{"compound": "BaCaLa2Se4", "space_group": "P2/m", "method": "ML-r²SCAN+rVV10", "unscreened plasma frequency [eV]": 3.6}
{"compound": "amorphous silicon tantalum zirconium oxynitride (Si0.85Ta0.08Zr0.07O1.384N0.437)", "method": "ML-r²SCAN+rVV10", "remark": "a learned potential made the glass", "mass per unit volume [g/cc]": 3.2}
{"compound": "rubidium monoxide (Rb2O)", "space_group": "Fm-3m", "method": "ML-evGW0", "estimated electronic band gap [eV]": 3.5}
{"compound": "Li3CoH6", "space_group": "R-3", "method": "ML-DFT-r2SCAN", "remark": "without LO-TO splitting", "highest optical phonon frequency at Γ [cm^-1]": 1905}
{"compound": "orthorhombic Si2CN4(100) covered by rhombohedral GeSb2Te4(0001)", "method": "ML-r²SCAN+rVV10", "remark": "this method failed a lab check", "separation work [J/m2]": 0.3}
{"compound": "TcOF3", "space_group": "P2_12_12_1", "method": "ML-DFT-r2SCAN", "K0 [GPa]": 34}
{"compound": "Tl2MoSe4", "space_group": "P2_1/c", "system": "Se-on-Tl antisite", "method": "ML-r²SCAN+rVV10 with HSE06 band edges", "remark": "further charges may be stable", "(0/+1) CTL above the VBM [eV]": 0.7}
{"compound": "BaMg2IrZn", "space_group": "I422", "method": "ML-DFT-r2SCAN", "modulus of rigidity (G) [GPa]": 21}
{"compound": "Zn4Ge5Sb6Te", "space_group": "F-43m", "method": "ML-r²SCAN+rVV10", "K0 [GPa]": 54}
{"compound": "Ta3SiC", "space_group": "Cmcm", "method": "ML-DFT-r2SCAN", "enthalpy of formation [eV/atom]": -0.7}
{"compound": "a-La0.55Si0.22Hf0.17Ta0.06O1.76", "method": "ML-r²SCAN+rVV10", "remark": "a learned potential made the glass", "Young's modulus [GPa]": 87}
{"compound": "Sc2ClC3", "space_group": "Pbam", "method": "ML-DFT-r2SCAN", "enthalpy of formation [eV/atom]": -0.8}
{"compound": "LaCO", "space_group": "C2/m", "method": "ML-DFT-r2SCAN", "mh [m_e]": 2.6}
{"compound": "rhombohedral IrF3(10-11) on cubic RbH(100)", "method": "ML-r²SCAN+rVV10 with HSE06 band edges", "valence band step from RbH to IrF3 [eV]": 0.1}
{"compound": "CdSeS2", "space_group": "I-42d", "system": "(110) surface", "method": "an ML model of the study of adsorption in HSE06 (starting from r²SCAN+rVV10's structures)", "E_ads of CO (HSE06) [eV]": -0.3}
{"compound": "Li14Sn2Te9", "space_group": "P-1", "method": "ML-r²SCAN+rVV10", "mh [m_e]": 1.1}
{"compound": "HfTiO4", "space_group": "P3m1", "system": "Ti and Hf on each other's sites, charge: 0", "method": "ML-DFT-r2SCAN", "swap energy ΔE_swap for two nearby atoms [eV]": 0.0}
{"compound": "SrAg2B2", "space_group": "I4/mmm", "method": "ML-DFT-r2SCAN", "enthalpy of formation [eV/atom]": 0.0}
{"compound": "Fr2Rb2ZrS4", "space_group": "P-1", "system": "(001) surface", "method": "ML-r²SCAN+D4", "ionisation energy [eV]": 3.9}
{"compound": "Er2Mg3Ru", "space_group": "P4/mmm", "system": "(101) surface", "method": "ML-DFT-r2SCAN", "surface energy per unit area [J/m2]": 1.2}
{"compound": "rhodium ditelluride (RhTe2)", "space_group": "Pa-3", "method": "ML-DFT-r2SCAN", "K0 [GPa]": 103}
{"compound": "HfPd6Cu", "space_group": "P4/mmm", "method": "ML-DFT-r2SCAN", "modulus of rigidity (G) [GPa]": 56}
{"compound": "Ba3NaFe2O9", "space_group": "R3m", "method": "ML-r²SCAN+U", "enthalpy of formation [eV/atom]": -2.1}
{"compound": "film of CaCu5-type YCo5(0001) on tetragonal AgTcO4(001)", "method": "ML-r²SCAN+rVV10 with HSE06 band edges", "remark": "this method failed a lab check", "Schottky barrier Φn [eV]": 0.2}
{"compound": "NaB4CP3", "space_group": "P63/mmc", "system": "neutral P vacancy, P-rich", "method": "ML-DFT-r2SCAN", "energy of formation [eV]": 4.8}
{"compound": "Al-terminated LiAlO2(101) covered by CuAu(101)", "method": "ML-r²SCAN+rVV10", "remark": "this method failed a lab check", "ideal work of separation (W_sep) [J/m2]": 1.2}
{"compound": "MgIr2 on SiGe(110)", "method": "ML-r²SCAN with HSE06 band edges", "remark": "this method failed a lab check", "Schottky barrier Φn [eV]": 0.7}
{"compound": "amorphous Ga16Se8Te53S23", "method": "ML-DFT-r2SCAN", "remark": "a learned potential made the glass", "static dielectric constant": 25}
{"compound": "Y4Ru4O13H", "space_group": "Imm2", "method": "ML-DFT-r2SCAN", "enthalpy of formation [eV/atom]": -2.4}
{"compound": "In4GaS6", "space_group": "Cc", "method": "ML-DFT-r2SCAN", "estimated electronic band gap [eV]": 0.0}
{"compound": "C11H13N2S5PZn", "space_group": "P2_1", "method": "ML-r²SCAN+rVV10", "mh [m_e]": 8}
{"compound": "Be3GeAs2Te2", "space_group": "P-4m2", "method": "ML-r²SCAN+rVV10", "estimated electronic band gap [eV]": 0.6}